Within ML-r2SCAN+rVV10, Ga₂SbN in #122 (at 300 K) is found to have a frequency below which heat is carried (50%) of 53.8 cm-1.
SnCu₂O₄ in #166 (at 300 K) was studied in ML-r2SCAN+U, where its frequency below which heat is carried (50%) equals 61.3 cm-1.
Within ML-r2SCAN, WLa₂O₆ in #14 (at 300 K) is found to have a frequency below which heat is carried (50%) of 40.6 cm-1.
Ba₂GeS₄ in #40 (at 300 K) was studied in ML-r2SCAN+rVV10, where its frequency below which heat is carried (50%) equals 29.7 cm-1.
PaLiKS₃ in #63 (at 300 K) was studied in ML-r2SCAN, where its frequency below which heat is carried (50%) equals 45.9 cm-1.
Within ML-r2SCAN, NbMnO₃ in #62 (at 300 K) is found to have a frequency below which heat is carried (50%) of 72.7 cm-1.
Ni₂ZnK₂F₁₂ in #8 (at 300 K) was studied in ML-r2SCAN+U, where its frequency below which heat is carried (50%) equals 43.2 cm-1.
Within ML-r2SCAN+U, FeCd₂Ge₂O₇ in #111 (at 300 K) is found to have a frequency below which heat is carried (50%) of 42.6 cm-1.
Within ML-r2SCAN+U, TcGdSbO₆ in #149 (at 300 K) is found to have a frequency below which heat is carried (50%) of 68.4 cm-1.
Within ML-r2SCAN+U, pyroxene MnSrGe₂O₆ (at 300 K) is found to have a frequency below which heat is carried (50%) of 61.2 cm-1.
Within ML-r2SCAN+rVV10, Ba₂OTe in #31 (at 300 K) is found to have a frequency below which heat is carried (50%) of 40.2 cm-1.
Within ML-r2SCAN+U, Fe₃Al₄Li₂O₁₁ in #1 (at 300 K) is found to have a frequency below which heat is carried (50%) of 85.5 cm-1.